Rough figures, taken from calculations and perturbed at random

Al, aluminum-vacancy-assisted migration of aluminum-site zirconium by approximate DFT-r2SCAN -> three-dimensional migration energy 1.57 eV
ZnO [P63mc], B migration by the interstitial mechanism, wurtzite, charge +3 by approximate DFT-HSE06 -> 2D migration barrier in the (0 0 1) plane 1.07 eV